# Learned estimates of DFT results for possibly hypothetical materials (not simulated directly)

a-Al<sub>0.9</sub>La<sub>0.1</sub>O<sub>0.91</sub>N<sub>0.39</sub>/SiGe<sub>3</sub> gate stack
functional: ML-r2SCAN with hybrid band edges
remark: a learned potential made the glass; this method failed a lab check
CBO (Al<sub>0.9</sub>La<sub>0.1</sub>O<sub>0.91</sub>N<sub>0.39</sub> minus SiGe<sub>3</sub>): 2.08 eV

a-Al<sub>0.5</sub>Si<sub>0.5</sub>O<sub>1.5</sub>N<sub>0.17</sub>/Ge gate stack
functional: ML-r2SCAN with hybrid band edges
remark: a learned potential made the glass; this method failed a lab check
CBO (Al<sub>0.5</sub>Si<sub>0.5</sub>O<sub>1.5</sub>N<sub>0.17</sub> minus Ge): 3.62 eV

a-Y<sub>0.9</sub>Mg<sub>0.1</sub>O<sub>1.45</sub>/GaN gate stack
functional: ML-r2SCAN with hybrid band edges
remark: a learned potential made the glass; this method failed a lab check
CBO (Y<sub>0.9</sub>Mg<sub>0.1</sub>O<sub>1.45</sub> minus GaN): 1.35 eV

amorphous GaPrO3 on 4H-SiC
functional: ML-r2SCAN with hybrid band edges
remark: a learned potential made the glass; this method failed a lab check; 4f levels left out
CBO (GaPrO<sub>3</sub> minus 4H-SiC): -0.11 eV

a-N<sub>2</sub>Zr<sub>2</sub>O<sub>9</sub>/4H-SiC gate stack
functional: ML-r2SCAN with hybrid band edges
remark: a learned potential made the glass; this method failed a lab check
CBO (N<sub>2</sub>Zr<sub>2</sub>O<sub>9</sub> minus 4H-SiC): 0.64 eV

a-Al<sub>0.7</sub>Zr<sub>0.3</sub>O<sub>1.65</sub>/monolayer MoS<sub>2</sub> gate stack
functional: ML-r2SCAN with hybrid band edges
remark: a learned potential made the glass; this method failed a lab check
CBO (Al<sub>0.7</sub>Zr<sub>0.3</sub>O<sub>1.65</sub> minus MoS<sub>2</sub>): 2.22 eV

a-Ti<sub>0.7</sub>Hf<sub>0.3</sub>O<sub>2</sub>/monolayer WSe<sub>2</sub> gate stack
functional: ML-r2SCAN with hybrid band edges
remark: a learned potential made the glass; this method failed a lab check
CBO (Ti<sub>0.7</sub>Hf<sub>0.3</sub>O<sub>2</sub> minus WSe<sub>2</sub>): -0.01 eV

a-Tm<sub>0.9</sub>Ga<sub>0.1</sub>O<sub>1.5</sub>/GaN gate stack
functional: ML-r2SCAN with hybrid band edges
remark: a learned potential made the glass; this method failed a lab check; 4f levels left out
CBO (Tm<sub>0.9</sub>Ga<sub>0.1</sub>O<sub>1.5</sub> minus GaN): 1.29 eV

amorphous Al0.5Ti0.5O1.27N0.32 on monolayer MoS2
functional: ML-r2SCAN with hybrid band edges
remark: a learned potential made the glass; this method failed a lab check
CBO (Al<sub>0.5</sub>Ti<sub>0.5</sub>O<sub>1.27</sub>N<sub>0.32</sub> minus MoS<sub>2</sub>): 0.88 eV

a-Si<sub>0.7</sub>Er<sub>0.3</sub>O<sub>1.85</sub>/monolayer WSe<sub>2</sub> gate stack
functional: ML-r2SCAN with hybrid band edges
remark: a learned potential made the glass; this method failed a lab check; 4f levels left out
CBO (Si<sub>0.7</sub>Er<sub>0.3</sub>O<sub>1.85</sub> minus WSe<sub>2</sub>): 1.96 eV

a-Al<sub>0.8</sub>B<sub>0.2</sub>O<sub>0.6</sub>N<sub>0.6</sub>/InGaAs<sub>2</sub> gate stack
functional: ML-r2SCAN with hybrid band edges
remark: a learned potential made the glass; this method failed a lab check
CBO (Al<sub>0.8</sub>B<sub>0.2</sub>O<sub>0.6</sub>N<sub>0.6</sub> minus InGaAs<sub>2</sub>): 2.81 eV

amorphous Ga0.9Zr0.1O1.33N0.15 on AlGaAs2
functional: ML-r2SCAN with hybrid band edges
remark: a learned potential made the glass; this method failed a lab check
CBO (Ga<sub>0.9</sub>Zr<sub>0.1</sub>O<sub>1.33</sub>N<sub>0.15</sub> minus AlGaAs<sub>2</sub>): -0.59 eV

a-Mg<sub>2</sub>Tb<sub>2</sub>O<sub>5</sub>/4H-SiC gate stack
functional: ML-r2SCAN with hybrid band edges
remark: a learned potential made the glass; this method failed a lab check; 4f levels left out
CBO (Mg<sub>2</sub>Tb<sub>2</sub>O<sub>5</sub> minus 4H-SiC): -0.08 eV

a-Sr<sub>0.7</sub>Mg<sub>0.3</sub>O/4H-SiC gate stack
functional: ML-r2SCAN with hybrid band edges
remark: a learned potential made the glass; this method failed a lab check
CBO (Sr<sub>0.7</sub>Mg<sub>0.3</sub>O<sub>1</sub> minus 4H-SiC): -0.37 eV

amorphous Hf0.6La0.4O1.8 on 4H-SiC
functional: ML-r2SCAN with hybrid band edges
remark: a learned potential made the glass; this method failed a lab check
CBO (Hf<sub>0.6</sub>La<sub>0.4</sub>O<sub>1.8</sub> minus 4H-SiC): 0.61 eV

a-Si<sub>0.7</sub>Lu<sub>0.3</sub>O<sub>1.85</sub>/SiGe<sub>3</sub> gate stack
functional: ML-r2SCAN with hybrid band edges
remark: a learned potential made the glass; this method failed a lab check
CBO (Si<sub>0.7</sub>Lu<sub>0.3</sub>O<sub>1.85</sub> minus SiGe<sub>3</sub>): 3.35 eV